Learned estimates of DFT results for real and hypothetical materials

1. Cr(110) on WB(112) (α-MoB structure): ML-r²SCAN+rVV10 (remark: this method failed a lab check) interfacial cleavage energy 4.48 J m⁻²
2. Ca2NdRuO6 in Pc, Ca and Ru on each other's sites, charge: 0: ML-r²SCAN antisite pair formation energy (nearby sites) 2.73 eV
3. hexagonal Sc₁₂Be₃Nb₂B₉O₉ in P-6m2: ML-r²SCAN shear modulus of elasticity 146 GPa
4. HfTaO4 in P21/c, (11-1) surface: ML-r²SCAN adsorption energy E_ads of N at the r2SCAN level -1.22 eV